Learned estimates of DFT results for known or invented materials

Q: What does ML-r²SCAN give for a (11-20)-oriented H22C25Cl2O11 surface in P-3?
A: The ionization potential is 5.79 eV.

Task: estimate the ML-r²SCAN result for Nb and W on each other's sites in NbCdIr2W9 in Pc (charge: 0).
Answer: defect formation energy E_form of a closely spaced antisite pair -0.38 eV

Q: What does ML-r²SCAN+rVV10 with HSE06 band edges give for nitrogen substituting for selenium in Bi3InSn2Se8 in C2/m (remark: further charges may be stable)?
A: The E(0/-) - E_VBM is 0.00 eV.

Q: What does ML-r²SCAN+U give for CsTeO2 in P212121?
A: The shear modulus is 9.1 GPa.

Task: estimate the ML-r²SCAN+rVV10 result for the tetragonal Ba2HfS4(001)/orthorhombic palladium tetrafluoride (010) interface (remark: this method failed a lab check).
Answer: work of separation (WoS) 1.87 J/m²

Task: estimate the ML-r²SCAN result for DyNi4Pd in F-43m (remark: 4f levels left out).
Answer: predicted bandgap 0.00 eV

Task: estimate the ML-r²SCAN result for CdGe2As2 in Pca21.
Answer: formation enthalpy -0.08 eV/atom

Q: What does ML-r²SCAN give for non-crystalline S-Nb-Ga (38 at.% Nb and 20 at.% Ga, balance S) (remark: a learned potential made the glass)?
A: The total dielectric constant (electronic + ionic) is 19.2.

Task: estimate the ML-r²SCAN+rVV10 with HSE06 band edges result for Pnma Cr3C2(100) on R3m GeTe(11-20) (remark: this method failed a lab check).
Answer: n-type Schottky barrier 0.49 eV

Q: What does ML-r²SCAN give for Ba4Ca2Lu3Bi3O18 in Cm?
A: The high-frequency dielectric constant is 4.45.

Q: What does ML-r²SCAN+rVV10 give for non-crystalline tantalum niobium lanthanum oxide (Nb/(Ta+Nb+La) = 0.37, La/(Ta+Nb+La) = 0.12) (remark: a learned potential made the glass)?
A: The elastic modulus is 77 GPa.

Task: estimate the ML-r²SCAN+U result for Ca2TiVO6 in P21/m.
Answer: predicted bandgap 0.72 eV

Q: What does ML-r²SCAN give for Pt2N in P-3m1?
A: The formation enthalpy is 0.26 eV/atom.

Task: estimate the ML model of a dielectric-dependent hybrid with spin–orbit coupling result for KTaO3/LaScO3 on SrZrO3(001) (remark: this method failed a lab check).
Answer: CBO (LaScO3 relative to KTaO3) 2.43 eV

Task: estimate the ML-r²SCAN+rVV10 result for non-crystalline tungsten indium gallium tin oxide (In/(W+In+Ga+Sn) = 0.24, Ga/(W+In+Ga+Sn) = 0.22, Sn/(W+In+Ga+Sn) = 0.15) (remark: a learned potential made the glass).
Answer: elastic modulus 68 GPa

Q: What does ML-r²SCAN+rVV10 give for Tl4CdI6 in P4/mnc?
A: The m_h is 0.78 m0.